Learned estimates of DFT results for materials that may not exist (not first-principles results)

Within ML-r2SCAN+rVV10 with HSE06 band edges, boron on the aluminum site in BAl4Sb5 (Imm2) (growth conditions most conducive to defect formation) (remark: further charges may be stable) is found to have a formation energy with the Fermi level at midgap of 1.50 eV.

SrCaSn2N2 (P-4m2) was studied in ML-HSE, where its estimated band-gap energy equals 0.00 eV.

Within ML-r²SCAN, glassy Si22.8Ta9.8Al2.5O46.7N18.2 (remark: a learned potential made the glass) is found to have an estimated band gap Eg including band-tail states of 2.54 eV.

tetragonal NbPd3(112) on top of cubic BaS(100) was studied in ML-r2SCAN+rVV10 with HSE06 band edges (remark: this method failed a lab check), where its n-type SBH equals 0.41 eV.